Crystal & Space group & System & Theory & Result \\
\hline
calcium lanthanum aluminum oxide (CaLaAlO$_{4}$) & I4mm, tetragonal & (110)-oriented surface & an ML model of the study of adsorption in HSE06+D4 (starting from r²SCAN's structures) & fluorine adsorption energy E$_{ads}$ at the HSE06-D4 level -0.13 eV \\
ZrTa$_{2}$Zn intermetallic & P4/nmm, tetragonal & (001)-oriented surface & ML-RPBE & RPBE-calculated hydrogen adsorption energy ΔE_H* -0.31 eV \\
CoNiCu & Pmc21 & (130) surface & ML-RPBE & RPBE-calculated oxygen adsorption energy ΔE_O* 0.14 eV \\
lithium holmium telluride (LiHoTe$_{2}$) & R$\bar{3}$m, rhombohedral & (10$\bar{1}$4)-oriented surface & ML-RPBE & RPBE-calculated carbon adsorption energy ΔE_C* 4.50 eV \\
MnRhCuSn & F-43m & (111) surface & an ML model of the study of adsorption in HSE06 (starting from r²SCAN's structures) & HSE06-calculated oxygen adsorption energy ΔE_O 0.24 eV \\
vanadium molybdenum nitride (V$_{7}$MoN$_{8}$) & Fm$\bar{3}$m, cubic & (110)-oriented surface & ML-BEEF-vdW, on RPBE's structures & ΔE$_{ads}$ of N* (DFT, BEEF-vdW) -1.01 eV \\
cesium copper antimonide (Cs$_{2}$Cu$_{7}$Sb$_{2}$) & P321, trigonal & (0001)-oriented surface & ML-DFT-r2SCAN & H adsorption energy (r2SCAN) 0.11 eV \\
Ba$_{2}$In$_{15}$Sn$_{2}$ intermetallic & R$\bar{3}$m, rhombohedral & (01$\bar{1}$8)-oriented surface & an ML model of the study of adsorption in HSE06 (starting from r²SCAN's structures) & HSE06-calculated sulfur adsorption energy ΔE_S -0.92 eV \\
Ta4Si2C3 & P-3m1 & (20-21) surface & an ML model of the study of adsorption in HSE06 (starting from r²SCAN's structures) & HSE06-calculated oxygen adsorption energy ΔE_O -1.28 eV \\
SrCu$_{2}$Ga intermetallic & Fm$\bar{3}$m, cubic & (110)-oriented surface & ML-DFT-r2SCAN & C adsorption energy (r2SCAN) 2.66 eV \\
Sc5AsTe5 & Cm & (51-2) surface & ML-RPBE & E$_{ads}$ of CO (RPBE) -0.63 eV \\
Ba$_{5}$AgAu intermetallic & P2$_{1}$/m, monoclinic & (011)-oriented surface & ML-RPBE & E$_{ads}$ of OH (RPBE) -2.02 eV \\
TiTh$_{5}$ intermetallic & Pmma, orthorhombic & (100)-oriented surface & ML-DFT-r2SCAN & H adsorption energy (r2SCAN) -0.92 eV \\
Ti8Al12Ga8AgAu3 & F-43m & (111) surface & ML-RPBE & E$_{ads}$ of CO (RPBE) -1.42 eV \\
Nowotny–Juza LiZnN(110) surface & - & - & ML-RPBE & E$_{ads}$ of CO (RPBE) -1.52 eV \\
Te3SO8 & P-1 & (001) surface & ML-RPBE & RPBE-calculated hydrogen adsorption energy ΔE_H* 1.10 eV \\